Estimated by a model fitted to DFT

At the surrogate HSE06 level, Te at a site normally held by O adjacent to Mg at a site normally held by Hf in monoclinic HfO2 shows an energy lowering upon pairing, Mg_Hf(-2) + Te_O(+2) → Mg_Hf–Te_O(0) of 2.59 eV.

According to ML-estimated HSE06, a single Sr atom replacing Si and Al on the Si sublattice side by side in zircon-type ZrSiO4 has a binding energy (positive if they attract) (Al_Si(0) + Sr_Si(+2) → Al_Si–Sr_Si(+2)) of 0.59 eV.

According to ML-predicted r2SCAN, interstitial Fe diffusion in MgO (Fm-3m) (rock-salt, charge +3) has a migration energy of 0.89 eV.

At the ML-estimated r2SCAN level, Ge in interstitial configuration [0] in GaP (F-43m) (zinc-blende) shows a migration barrier of 0.8 eV.

According to ML-predicted HSE06, a Nb_In substitution paired with an extra, interstitial F atom in zinc-blende InP has a binding energy of the complex formed via Nb_In(+2) + F_i(-1) → Nb_In–F_i(+1) of 0.86 eV.

At the ML-predicted HSE06 level, Zr substituting for Ga immediately neighbouring Cu at a site normally held by Ga in beta-Ga2O3 (C2/m) shows a neutral-state association energy of 3.04 eV.

At the estimated r2SCAN level, As_i in charge state +1 in Cu2O (Pn-3m) (cuprite) shows a migration barrier of 0.6 eV.

According to ML-estimated HSE06, the nearest-neighbour pair of the N_i defect and one C atom in place of a host Ge atom in diamond-cubic Ge has a binding energy for C_Ge(0) + N_i(+1) → C_Ge–N_i(+1) of 0.94 eV.

According to surrogate HSE06, interstitial H paired with the Au-on-Si substitution at nearest-neighbour distance in 4H-SiC (P63mc) has a binding energy (positive if they attract) (Au_Si(-1) + H_i(-1) → Au_Si–H_i(-2)) of 1.74 eV.

At the surrogate HSE06 level, the Ca_Zn-F_i complex in zinc-blende ZnS (remark: shallow levels aren't counted) shows a +1/0 charge-state transition energy above the VBM of 0.17 eV.

According to surrogate HSE06, Mo on Al's site next to Sn on Al's site in alpha-Al2O3 (R-3c) has a charge-conserving binding energy for Mo_Al(+1) + Sn_Al(+1) → Mo_Al–Sn_Al(+2) of -0.33 eV.

According to ML-HSE06, a N_i interstitial next to interstitial Na in bixbyite In2O3 (remark: shallow levels aren't counted) has a transition level above valence band (+1/0) of 1.7 eV.

At the ML-estimated r2SCAN level, Pd(i) in charge state +1 in zinc-blende GaAs shows a hopping barrier for long-range diffusion of 0.22 eV.

According to ML-estimated r2SCAN, Pd_Si + V_Si complex [0] in Si (Fd-3m) (diamond-cubic) has a long-range migration barrier of 1.23 eV.

At the estimated HSE06 level, the Lu-on-Si substitution immediately neighbouring O at an interstitial site in α-quartz SiO2 (P3221) shows a binding energy evaluated at the conduction band's bottom of -0.76 eV.

At the ML-HSE06 level, the nearest-neighbour configuration of interstitial K and the Ga_La substitutional defect in A-La2O3 (remark: shallow levels aren't counted) shows a ε(+1/-1) referenced to the valence band edge of 4.22 eV.